orthorhombic SrIrCuAl5 (space group Imm2) / ML-DFT-r2SCAN / bare Drude plasma energy 4.66 eV